Surrogate-model predictions

According to surrogate r²SCAN+rVV10, P3̄m1 La₂O₂S(0001) on a R3̄m KLaTe₂(101̄4) substrate has a work of separation per unit area of 0.57 J/m2.
At the surrogate r²SCAN+rVV10 level, P63/mmc WSe2(0001) on C2/m HgCdO2(010) shows a work of separation per unit area of 0.42 J/m2.
According to surrogate r²SCAN+rVV10, Pnma LaAsTe(001) on Fm-3m BaF2(111) has a work of separation per unit area of 0.75 J/m2.
At the surrogate r²SCAN+rVV10 level, P6₃/mmc Zr₂InN(0001) on an Immm Na₂PtO₂(001) substrate (remark: this method failed a lab check: work of separation) shows a work of separation per unit area of 1.98 J/m2.
At the surrogate r²SCAN+rVV10 level, I4/mcm Ta₂Ni(110) on an I4̄2m Cu₂CdGeSe₄(001) substrate (remark: this method failed a lab check: work of separation) shows a work of separation per unit area of 2.86 J/m2.
At the surrogate r²SCAN+rVV10 level, Fm3̄m NbN(100) on a R3̄c Al₂O₃(011̄2) substrate (remark: this method failed a lab check: work of separation) shows a work of separation per unit area of 1.17 J/m2.
At the surrogate r²SCAN+rVV10 level, Pnma Ru₄Si₃(001) on a Pnnm In₄Se₃(100) substrate (remark: this method failed a lab check: work of separation) shows a work of separation per unit area of 1.82 J/m2.
At the surrogate r²SCAN+rVV10 level, P63/mmc Ru(10-10) on F-43m InAs(100) (remark: this method failed a lab check: work of separation) shows a work of separation per unit area of 3.08 J/m2.